# Learned estimates of DFT results for known or invented materials

Formula & Space group & System & Theory & Remark & Result \\
\hline
tetragonal Cu$_{2}$ZnGeSe$_{4}$ & I$\bar{4}$2m & Ge-on-Cu antisite, optimal growth conditions for forming the defect & ML-r2SCAN+rVV10 with HSE06 band edges & further charges may be stable & midgap formation energy 1.7 eV \\
SrZn2As2 & P-3m1 & interstitial Zn, in the growth that favours it most & ML-r2SCAN+rVV10 with HSE06 band edges & further charges may be stable & midgap formation energy 2.0 eV \\
cubic CdO & Fm$\bar{3}$m & N at the O position, optimal growth conditions for forming the defect & ML-r2SCAN with HSE06 band edges & further charges may be stable & midgap formation energy 2.9 eV \\
YAsO4 & I41/amd & Mg on Y's site, in the growth that favours it most & ML-r2SCAN with HSE06 band edges & further charges may be stable & midgap formation energy 0.9 eV \\
trigonal AgInP$_{2}$Se$_{6}$ & P$\bar{3}$1c & C at the Se position, optimal growth conditions for forming the defect & ML-r2SCAN+rVV10 with HSE06 band edges & further charges may be stable & midgap formation energy 3.5 eV \\
cubic ordered Hg$_{0.25}$Cd$_{0.75}$S & P$\bar{4}$3m & K at the Cd position & an ML model of the study of a defect (r2SCAN+rVV10, against HSE06's band edges) & further charges may be stable & energy of formation of the defect with the Fermi energy at the gap centre, in the growth limit that favours it 1.7 eV \\
orthorhombic SrPbO$_{3}$ & Pnma & F at the O position, optimal growth conditions for forming the defect & ML-r2SCAN with HSE06 band edges & further charges may be stable & midgap formation energy -0.3 eV \\
orthorhombic ordered Hg$_{0.25}$Zn$_{0.75}$S & Pmn2$_{1}$ & Cu at the Zn position & an ML model of the study of a defect (r2SCAN, against HSE06's band edges, with one trapped carrier's self-interaction removed) & further charges may be stable & energy of formation of the defect with the Fermi energy at the gap centre, in the growth limit that favours it 0.2 eV \\
LaAsSe3 & P21/c & N on Se's site, in the growth that favours it most & ML-r2SCAN+rVV10 with HSE06 band edges & further charges may be stable & midgap formation energy 2.4 eV \\
MgGaAsTe & R-3m & Mg on Te's site, in the growth that favours it most & ML-r2SCAN+rVV10 with HSE06 band edges & further charges may be stable & midgap formation energy 2.2 eV \\
Cu2HgSnS4 & I-42m & interstitial Ag & an ML model of the study of a defect (r2SCAN, against HSE06's band edges) & further charges may be stable & energy of formation of the defect with the Fermi energy at the gap centre, in the growth limit that favours it 1.2 eV \\
orthorhombic Fe$_{3}$Te$_{2}$Se & Imm2 & Fe self-interstitial & an ML model of the study of a defect (r2SCAN, against HSE06's band edges) & further charges may be stable & energy of formation of the defect with the Fermi energy at the gap centre, in the growth limit that favours it 1.6 eV \\